Estimates for ideal, clean interfaces

At the ML-predicted r²SCAN+rVV10 level, a P6/mmm ZrB₂(10-11)/Fm-3m Pt(110) stack shows a work of separation of 4.78 J m⁻².

According to ML-predicted r²SCAN+rVV10, a Pnma NiSi(011)/Pnma SrIn₂O₄(101) stack (remark: this method failed a lab check: work of separation) has a work of separation of 1.93 J m⁻².

At the ML-predicted r²SCAN+rVV10 level, a P6₃/mmc Hf(10-10)/Fd-3m Si(111) stack (remark: this method failed a lab check: work of separation) shows a work of separation of 3.66 J m⁻².

At the ML-predicted r²SCAN+rVV10 level, an I4/mcm W₂B(001)/Pm-3m Pd₃Sn(110) stack shows a work of separation of 4.39 J m⁻².

According to ML-predicted r²SCAN+rVV10, an I4/mmm BaO₂(001)/F-43m SiGe(110) stack has a work of separation of 1.41 J m⁻².

At the ML-predicted r²SCAN+rVV10 level, a P3₁12 V₆C₅(0001)/Fm-3m Co(100) stack shows a work of separation of 5.44 J m⁻².

According to ML-predicted r²SCAN+rVV10, a P4/mmm MnIr(110)/I-42d CuGaSe₂(110) stack (remark: this method failed a lab check: work of separation) has a work of separation of 2.12 J m⁻².

According to ML-predicted r²SCAN+rVV10, Fd-3m Pd13Te3(100) on F-43m TmNiSb(100) (remark: this method failed a lab check: work of separation) has a work of separation of 2.8 J m⁻².

According to ML-predicted r²SCAN+rVV10, a Pm-3n V₃Si(100)/I4/mmm CsAuCl₃(001) stack (remark: this method failed a lab check: work of separation) has a work of separation of 0.9 J m⁻².

According to ML-predicted r²SCAN+rVV10, P63/mmc Be(0001) on P63mc AlN(0001)A (remark: this method failed a lab check: work of separation) has a work of separation of 3.16 J m⁻².

According to ML-predicted r²SCAN+rVV10, the Pt(001)/ScPO₄(100) interface (remark: this method failed a lab check: a work of adhesion's change between two substrates) has a work of separation of 0.76 J m⁻².

According to ML-predicted r²SCAN+rVV10, P63/mmc Co(0001) on I4/mcm Cr5B3(112) has a work of separation of 4.86 J m⁻².

At the ML-predicted r²SCAN+rVV10 level, a C2/m Nb₆C₅(110)/P2₁/m Ir₄Si₅(100) stack shows a work of separation of 3.21 J m⁻².

According to ML-predicted r²SCAN+rVV10, the Al₃Sc(111)/WO₃(001) interface (remark: this method failed a lab check: a work of adhesion's change between two substrates) has a work of separation of 2.09 J m⁻².

At the ML-predicted r²SCAN+rVV10 level, a Fm-3m Pt(100)/I-42d CdGeAs₂(110) stack (remark: this method failed a lab check: work of separation) shows a work of separation of 3.45 J m⁻².

At the ML-predicted r²SCAN+rVV10 level, a Pm-3m TmTl(100)/Pnma SrCO₃(101) stack (remark: this method failed a lab check: work of separation) shows a work of separation of 1.42 J m⁻².

According to ML-predicted r²SCAN+rVV10, the Al₃Sc(111)/NiSi₂(110) interface (remark: this method has passed no lab check, and failed one on pairs that react) has a work of separation of 2.38 J m⁻².

At the ML-predicted r²SCAN+rVV10 level, a P-3m1 Ta₂C(0001)/P-6m2 WC(10-11) stack shows a work of separation of 5.69 J m⁻².

According to ML-predicted r²SCAN+rVV10, Pbam Ru5Si3(010) on Fm-3m VN(100) has a work of separation of 2.23 J m⁻².

According to ML-predicted r²SCAN+rVV10, an I4/mcm Ta₂Ni(110)/Pm-3m Ni₃Ge(111) stack has a work of separation of 5.26 J m⁻².

According to ML-predicted r²SCAN+rVV10, I41/a CaMoO4(101) on I4/mmm Ca2ZnN2(110) has a work of separation of 1.12 J m⁻².

At the ML-predicted r²SCAN+rVV10 level, Pm-3m Ti3AlN(110) on Pnnm InS(100) (remark: this method failed a lab check: work of separation) shows a work of separation of 3.08 J m⁻².

At the ML-predicted r²SCAN+rVV10 level, a Pm-3m TiIr₃(110)/C2/m Y₂Si₂O₇(110) stack (remark: this method failed a lab check: work of separation) shows a work of separation of 1.41 J m⁻².

According to ML-predicted r²SCAN+rVV10, an Im-3m Cs(110)/I-42d AgAlS₂(101) stack (remark: this method failed a lab check: work of separation) has a work of separation of 0.91 J m⁻².